Machine-learning estimates for possibly hypothetical materials (not first-principles results):

Calculations on Pb3Ti4Se4O4 in P-1 with ML-r2SCAN+rVV10 yield a ΔEf of -1.87 eV atom⁻¹.

With ML-r²SCAN, we obtain for AlGa17Ir2Pd in P2 a ΔEf of -0.22 eV atom⁻¹.

Calculations on BaSr5Au3 in P63cm with ML-r²SCAN yield a ΔEf of -0.57 eV atom⁻¹.

With ML-r²SCAN, we obtain for Zn3Au in P63/mmc a ΔEf of -0.15 eV atom⁻¹.

With ML-r²SCAN, we obtain for Sc5Sb3Te10 in I422 a ΔEf of -0.95 eV atom⁻¹.

With ML-r2SCAN+U, we obtain for CoBe2CuO4 in P-3m1 a ΔEf of -2.05 eV atom⁻¹.

Calculations on Sc4PtSnO in Cmcm with ML-r²SCAN yield a ΔEf of -1.57 eV atom⁻¹.

Calculations on TaRuYb2O6 in C2/m with ML-r²SCAN yield a ΔEf of -2.83 eV atom⁻¹.